ML estimates for known or invented materials (not simulated directly)

TaPd7 (space group Fm-3m) was studied in ML-r2SCAN meta-GGA, where its zero-point energy equals 25.5 meV atom⁻¹.